Surrogate-model predictions

hexagonal Ti2AlC(0001)/hexagonal Lu(0001) by ML-r2SCAN+rVV10 -> work of separation 3.32 J m-2
P213 CoSi(110) on F-43m ZnS(110) by ML-r2SCAN+rVV10 (remark: this method failed a lab check: work of separation) -> work of separation 0.93 J m-2